None of the values below was calculated or measured; each is a machine-learned estimate of what the named method would yield. Some random noise has been added.

Within ML-estimated r2SCAN, the minimum segregation energy (interface minus semiconductor interior, at the most favourable site) for an extra Ni atom between lattice sites at the interface of Si(001) with an overlayer of Ti2AlN (MAX phase) (remark: an idealized interface) comes to -1.21 eV.
Next is Na at an interstitial site placed at the CaGe-on-Si(001) interface (remark: an idealized interface), where ML-estimated r2SCAN puts the segregation energy at -0.89 eV.
Our ML-estimated r2SCAN estimate of the dopant segregation energy for the Co_i defect at the interface of Os on Si(001) (remark: an idealized interface) is -1.8 eV.
Going by ML-estimated r2SCAN, the interface segregation energy for the Eu/SiGe(001) heterointerface hosting Nb at an interstitial site (remark: an idealized interface) should be about -2.5 eV.
Turning to a single vanadium interstitial placed at the ScIr-on-Si(111) interface (remark: an idealized interface), the ML-estimated r2SCAN segregation energy per atom (most stable interface position minus a position inside the semiconductor) amounts to about -2.2 eV.
With ML-estimated r2SCAN, the segregation energy (negative when the best interface site is more stable than a site inside the semiconductor) for substitutional Zn on the Si site at the plane of contact between ZrNi2Si2 and Si(001) (remark: an idealized interface) is about -1.8 eV.
[ML-estimated r2SCAN] The segregation energy per dopant atom for Sb substituting for Si at an interface site in the Sc3Si5/SiGe(110) stack (remark: an idealized interface) is -1.3 eV.
